These calculated values have been blurred a little, so none is exact.

The approximate HSE06 hybrid DFT functional places the segregation energy (from the interior of In0.25Ga0.75As) for Fe substituting for Ga or In at the In0.25Ga0.75As/GaAs(001) interface (1.56·10¹⁴ at./cm²) at -0.02 eV.
We consider Br_i at the Ge/Si(111) heterointerface (1.95·10¹⁴ at./cm²) (remark: another sort of site lies lower), for which the approximate HSE06 hybrid DFT segregation energy (from the interior of Ge) is 0.01 eV.
We report the approximate r2SCAN meta-GGA segregation energy (from the interior of AlN) for In in place of Al or Ga at the interface of AlN on GaN(0001) (0.71×10¹⁴ per cm²) as -0.08 eV.
In the approximate r2SCAN meta-GGA description of substitutional Tl on Ge or Si sites at the Si0.5Ge0.5/Ge(001) interface (0.78·10¹⁴ at./cm²) (remark: the alloy is an ordered stand-in), the segregation energy (from the interior of Ge) is 0.04 eV.
We report the approximate r2SCAN meta-GGA segregation energy (from the interior of Si) for P in place of Ge or Si at the interface of Si0.5Ge0.5 on Si(110) (1.19×10¹⁴ per cm²) (remark: the alloy is an ordered stand-in) as 0.04 eV.
Note on GaP on Si(001) with C incorporated on Si sites at the interface (1.69·10¹⁴ at./cm²): segregation energy (from the interior of Si) with approximate r2SCAN meta-GGA is about -0.33 eV.
The approximate r2SCAN meta-GGA value of the segregation energy (from the interior of Si) for the Br interstitial at the interface between Si0.5Ge0.5 and the Si(110) substrate (1.19·10¹⁴ at./cm²) (remark: another sort of site lies lower; the alloy is an ordered stand-in) is -0.24 eV.
The approximate r2SCAN meta-GGA prediction for the segregation energy (from the interior of Si0.5Ge0.5) of O as an interstitial at the interface of Si0.5Ge0.5 on Si(110) (1.19×10¹⁴ per cm²) (remark: the alloy is an ordered stand-in) is 0.08 eV.
Question: For Sn_Al, Sn_Ga or Sn_In at the In0.5Al0.5As/In0.5Ga0.5As(001) interface (0.72·10¹⁴ at./cm²), what is the segregation energy (from the interior of In0.5Al0.5As) in approximate r2SCAN meta-GGA? Answer: -0.19 eV.
Result for In0.5Al0.5As on In0.5Ga0.5As(001) with F incorporated interstitially at the interface (1.44·10¹⁴ at./cm²), approximate r2SCAN meta-GGA level, segregation energy (from the interior of In0.5Ga0.5As): about -0.7 eV.
Approximate r2SCAN meta-GGA | Zn substituting for Ge or Si at the Si0.5Ge0.5/Si(111) heterointerface (1.95·10¹⁴ at./cm²) (remark: the alloy is an ordered stand-in) | segregation energy (from the interior of Si) | about -0.6 eV
Next is the Cu interstitial at the interface between GaAs and the Ge(110) substrate (1.46·10¹⁴ at./cm²) (remark: another sort of site lies lower), where approximate HSE06 hybrid DFT puts the segregation energy (from the interior of GaAs) at -0.2 eV.
We report the approximate r2SCAN meta-GGA segregation energy (from the interior of GaAs) for substitutional Sb on the As site at the In0.25Ga0.75As/GaAs(001) interface (1.56·10¹⁴ at./cm²) as 0.1 eV.
Our approximate HSE06 hybrid DFT estimate of the segregation energy (from the interior of In0.5Al0.5As) for N substituting for As or P at the In0.5Al0.5As/InP(001) interface (1.43·10¹⁴ at./cm²) is 0.20 eV.
For a system consisting of the O interstitial at the interface between Si0.5Ge0.5 and the Si(110) substrate (1.19·10¹⁴ at./cm²) (remark: the alloy is an ordered stand-in), the approximate r2SCAN meta-GGA segregation energy (from the interior of Si0.5Ge0.5) is about 0.10 eV.
In approximate r2SCAN meta-GGA, the segregation energy (from the interior of Si) associated with Bi substituting for Ge or Si at the Si0.75Ge0.25/Si(110) heterointerface (1.19·10¹⁴ at./cm²) (remark: the alloy is an ordered stand-in) is about 0.0 eV.
